Machine-learning estimates, not calculations

formula & symmetry & system & theory & result \\
\hline
InGaZnO4 & P2/m & F on O's site next to W on In's site, an ordered alloy & surrogate HSE06 & E$_{b}$ for (F$_{O}$-W$_{In}$)$^{3+}$ from F$_{O}^{+}$ + W$_{In}^{2+}$ (isolated defects minus complex) -0.61 eV \\
diamond (C) & - & niobium–aluminum defect pair (Nb$_{C}$–Al$_{C}$) & surrogate HSE06 & E$_{b}$ for (Al$_{C}$-Nb$_{C}$)$^{0}$ from Al$_{C}^{-}$ + Nb$_{C}^{+}$ (isolated defects minus complex) 0.93 eV \\
β-Ga2O3 & C2/m & Ag on Ga's site next to Lu on Ga's site & estimated HSE06 & E$_{b}$ for Fermi level at the host's own trapped hole's level (isolated defects minus complex) 0.08 eV \\
4H-SiC & - & silicon–selenium defect pair (Si$_{i}$–Se$_{Si}$) & ML-predicted HSE06 & E$_{b}$ for (Se$_{Si}$-Si$_{i}$)$^{2+}$ from Se$_{Si}^{+}$ + Si$_{i}^{+}$ (isolated defects minus complex) 0.86 eV \\
ZnO & - & cobalt–aluminum defect pair (Co$_{i}$–Al$_{Zn}$) & estimated HSE06 & E$_{b}$ for (Al$_{Zn}$-Co$_{i}$)$^{3+}$ from Al$_{Zn}^{+}$ + Co$_{i}^{2+}$ (isolated defects minus complex) -1.22 eV \\
zinc blende Si$_{0.5}$Ge$_{0.5}$ & - & sodium–tin defect pair (Na$_{i}$–Sn$_{Si}$), modeled as an ordered alloy & surrogate HSE06 & E$_{b}$ for neutral defects (isolated defects minus complex) 0.1 eV \\
InP & - & copper–selenium defect pair (Cu$_{i}$–Se$_{P}$) & ML-predicted HSE06 & E$_{b}$ for (Se$_{P}$-Cu$_{i}$)$^{0}$ from Se$_{P}^{+}$ + Cu$_{i}^{+}$ + 2 e⁻ (isolated defects minus complex) -0.37 eV \\
ordered Hf$_{0.5}$Zr$_{0.5}$O$_{2}$ & Pc & magnesium–arsenic defect pair (Mg$_{Hf}$–As$_{Hf}$), modeled as an ordered alloy & ML-HSE06 & E$_{b}$ for Fermi level at the host's own trapped hole's level (isolated defects minus complex) 0.35 eV \\
GaAs & - & silicon–silver defect pair (Si$_{As}$–Ag$_{Ga}$) & ML-HSE06 & E$_{b}$ for (Ag$_{Ga}$-Si$_{As}$)$^{-}$ from Ag$_{Ga}^{0}$ + Si$_{As}^{-}$ (isolated defects minus complex) 0.41 eV \\
GaN & - & beryllium–vacancy defect pair (Be$_{i}$–V$_{Ga}$) & ML-HSE06 & E$_{b}$ for Fermi energy at mid-gap (isolated defects minus complex) 4.57 eV \\
c-In$_{2}$O$_{3}$ & - & hafnium–arsenic defect pair (Hf$_{In}$–As$_{In}$) & ML-estimated HSE06 & E$_{b}$ for (As$_{In}$-Hf$_{In}$)$^{+}$ from As$_{In}^{0}$ + Hf$_{In}^{+}$ (isolated defects minus complex) 0.25 eV \\
monoclinic ZrO$_{2}$ & P2$_{1}$/c & lanthanum–iron defect pair (La$_{Zr}$–Fe$_{Zr}$) & estimated HSE06 & E$_{b}$ for (Fe$_{Zr}$-La$_{Zr}$)$^{3-}$ from Fe$_{Zr}^{2-}$ + La$_{Zr}^{-}$ (isolated defects minus complex) -0.12 eV \\
A-La$_{2}$O$_{3}$ & - & nitrogen–potassium defect pair (N$_{i}$–K$_{i}$) & ML-estimated HSE06 & E$_{b}$ for (K$_{i}$-N$_{i}$)$^{3+}$ from K$_{i}^{+}$ + N$_{i}^{2+}$ (isolated defects minus complex) -0.05 eV \\
zinc-blende ZnSe & F-43m & Al on Zn's site next to Si on Zn's site & ML-HSE06 & E$_{b}$ for Fermi energy at mid-gap (isolated defects minus complex) -0.62 eV \\
GaSb & - & manganese–tin defect pair (Mn$_{i}$–Sn$_{Ga}$) & ML-predicted HSE06 & E$_{b}$ for Fermi energy at mid-gap (isolated defects minus complex) -0.03 eV \\
hafnon (HfSiO$_{4}$) & - & carbon–magnesium defect pair (C$_{i}$–Mg$_{Si}$) & estimated HSE06 & E$_{b}$ for (Mg$_{Si}$-C$_{i}$)$^{3+}$ from Mg$_{Si}^{-}$ + C$_{i}^{4+}$ (isolated defects minus complex) 3.1 eV \\
beta-Si$_{3}$N$_{4}$ & P6$_{3}$/m & sodium–phosphorus defect pair (Na$_{i}$–P$_{Si}$) & estimated HSE06 & E$_{b}$ for (P$_{Si}$-Na$_{i}$)$^{2-}$ from P$_{Si}^{-}$ + Na$_{i}^{-}$ (isolated defects minus complex) 2.52 eV \\
tetragonal TiSrO$_{3}$ & I4/mcm & carbon–tantalum defect pair (C$_{i}$–Ta$_{Ti}$) & ML-HSE06 & E$_{b}$ for Fermi energy at mid-gap (isolated defects minus complex) -0.03 eV \\
CdTe & - & bromine–bromine defect pair (Br$_{Te}$–Br$_{Te}$) & ML-HSE06 & E$_{b}$ for (Br$_{Te}$-Br$_{Te}$)$^{0}$ from Br$_{Te}^{+}$ + Br$_{Te}^{+}$ + 2 e⁻ (isolated defects minus complex) -0.04 eV \\
diamond-cubic Ge & Fd-3m & interstitial Be next to interstitial vanadium (V, which isn't a vacancy) & ML-estimated HSE06 & E$_{b}$ for Fermi energy at mid-gap (isolated defects minus complex) 1.1 eV \\
monoclinic HfO$_{2}$ & P2$_{1}$/c & sodium–barium defect pair (Na$_{Hf}$–Ba$_{Hf}$) & ML-HSE06 & E$_{b}$ for (Ba$_{Hf}$-Na$_{Hf}$)$^{-}$ from Ba$_{Hf}^{0}$ + Na$_{Hf}^{-}$ (isolated defects minus complex) 1.96 eV \\
wurtzite BeO & - & vacancy–carbon defect pair (V$_{Be}$–C$_{Be}$) & ML-predicted HSE06 & E$_{b}$ for Fermi energy at the valence band edge (isolated defects minus complex) -0.51 eV \\
theta-Al$_{2}$O$_{3}$ & C2/m & oxygen–sodium defect pair (O$_{i}$–Na$_{i}$) & estimated HSE06 & E$_{b}$ for (Na$_{i}$-O$_{i}$)$^{+}$ from Na$_{i}^{+}$ + O$_{i}^{0}$ (isolated defects minus complex) 0.25 eV \\
Si & - & magnesium–boron defect pair (Mg$_{Si}$–B$_{Si}$) & ML-predicted HSE06 & E$_{b}$ for Fermi energy at the valence band edge (isolated defects minus complex) 0.78 eV \\